Estimated by a model fitted to DFT

Y(0001) on ZrSiO4(100) (zircon structure) was studied in ML-r2SCAN+rVV10 (remark: this method failed a lab check: a work of adhesion's change between two substrates), where its interface separation energy equals 1.91 J/m².
Within ML-r2SCAN+rVV10, Pbcn CaNb2O6(010) on C2/c LuNbO4(010) is found to have a work of separation per unit area of 1.87 J/m².
Au(111)/SrSn(001) was studied in ML-r2SCAN+rVV10, where its work of separation per unit area equals 1.81 J/m².
Within ML-r2SCAN+rVV10, TmTl(110)/Ag2BaS2(0001) (remark: this method failed a lab check: work of separation) is found to have a work of separation per unit area of 1.52 J/m².